# Values estimated by a neural network for known or invented materials (not calculations)

We ran ML-DFT (r2SCAN) on Lu6O12W (R-3) (T = 300 K) and found that its isotope-pure lattice thermal conductivity (LTC) is 4.0 W m-1 K-1. We ran ML-DFT (r2SCAN) on Ca2BN2Br (R-3m) (temperature: 300) and found that its isotropic average of the lattice thermal conductivity tensor at room temperature without isotopic disorder (phonon Boltzmann equation, r2SCAN meta-GGA) is 7.0 W m-1 K-1. We ran ML-DFT (r2SCAN) on CuF6In (R-3) (T = 300 K) and found that its isotope-pure lattice thermal conductivity (LTC) is 8.0 W m-1 K-1. We ran ML-DFT (r2SCAN) on BaF7Sb (P2_1/m) (T = 300 K) and found that its isotope-pure lattice thermal conductivity (LTC) is 0.72 W m-1 K-1. We ran ML-r2SCAN+rVV10 on SnSrTe2 (P1) and found that its isotropic average of the lattice thermal conductivity tensor at room temperature without isotopic disorder (phonon Boltzmann equation, r2SCAN meta-GGA) is 0.99 W m-1 K-1. We ran ML-DFT (r2SCAN) on ZnZrN2 (I41/amd) (at 300 K) and found that its isotope-pure lattice thermal conductivity (LTC) is 4.9 W m-1 K-1. We ran ML-r2SCAN+rVV10 on AuCaTe3Y (P2_1/m) (T = 300 K) and found that its isotope-pure lattice thermal conductivity (LTC) is 0.92 W m-1 K-1. We ran ML-DFT (r2SCAN) on BiO6SbZn2 (P-4m2) (T = 300 K) and found that its isotope-pure lattice thermal conductivity (LTC) is 2.72 W m-1 K-1. When As2BaGa2Ni3O12 (P-1) (T = 300 K) is calculated with ML-r2SCAN+U, the isotope-pure lattice thermal conductivity (LTC) is 6.4 W m-1 K-1. We ran ML-r2SCAN+rVV10 on CuKSSe3TiZn (Ama2) (T = 300 K) and found that its isotope-pure lattice thermal conductivity (LTC) is 0.79 W m-1 K-1. We ran ML-DFT (r2SCAN) on Ca2N3Zn (P-1) (T = 300 K) and found that its isotope-pure lattice thermal conductivity (LTC) is 4.2 W m-1 K-1. We ran ML-DFT (r2SCAN) on Cs3N11P6 (P4_132) (T = 300 K) and found that its isotope-pure lattice thermal conductivity (LTC) is 3.20 W m-1 K-1. We ran ML-DFT (r2SCAN) on Be2S3Zn (P-3m1) (temperature: 300) and found that its isotropic average of the lattice thermal conductivity tensor at room temperature without isotopic disorder (phonon Boltzmann equation, r2SCAN meta-GGA) is 6.6 W m-1 K-1. When Li4TaO4F (P-1) is calculated with ML-DFT (r2SCAN), the isotropic average of the lattice thermal conductivity tensor at room temperature without isotopic disorder (phonon Boltzmann equation, r2SCAN meta-GGA) is 3.7 W m-1 K-1. We ran ML-r2SCAN+rVV10 on ordered ZnTe0.75Se0.25 (Pmm2) (T = 300 K) and found that its isotope-pure lattice thermal conductivity (LTC) is 12.6 W m-1 K-1. We ran ML-DFT (r2SCAN) on Sr3Ti4O11 (Cmmm) and found that its isotropic average of the lattice thermal conductivity tensor at room temperature without isotopic disorder (phonon Boltzmann equation, r2SCAN meta-GGA) is 3.4 W m-1 K-1. When Mg3CoSi2O8 (Pmc21) (at 300 K) is calculated with ML-r2SCAN+U, the isotope-pure lattice thermal conductivity (LTC) is 10.0 W m-1 K-1. When O4Sc2Sr (Cmcm) (T = 300 K) is calculated with ML-DFT (r2SCAN), the isotope-pure lattice thermal conductivity (LTC) is 9.0 W m-1 K-1. We ran ML-DFT (r2SCAN) on AlF6Tl (Cmmm) (T = 300 K) and found that its isotope-pure lattice thermal conductivity (LTC) is 3.6 W m-1 K-1. When Ca2FeCu2W2NO13 (Cmm2) (at 300 K) is calculated with ML-r2SCAN+U, the isotope-pure lattice thermal conductivity (LTC) is 1.82 W m-1 K-1. We ran ML-r2SCAN+rVV10 on InLiTe2 (I-42d) and found that its isotropic average of the lattice thermal conductivity tensor at room temperature without isotopic disorder (phonon Boltzmann equation, r2SCAN meta-GGA) is 4.4 W m-1 K-1. When MnNa2Te2 (Ibam) (T = 300 K) is calculated with ML-r2SCAN+rVV10, the isotope-pure lattice thermal conductivity (LTC) is 1.10 W m-1 K-1. We ran ML-DFT (r2SCAN) on HoGa31O48 (P1) and found that its isotropic average of the lattice thermal conductivity tensor at room temperature without isotopic disorder (phonon Boltzmann equation, r2SCAN meta-GGA) is 8.1 W m-1 K-1. When Ba3F12Fe2 (P4/mbm) is calculated with ML-DFT (r2SCAN), the isotropic average of the lattice thermal conductivity tensor at room temperature without isotopic disorder (phonon Boltzmann equation, r2SCAN meta-GGA) is 1.07 W m-1 K-1.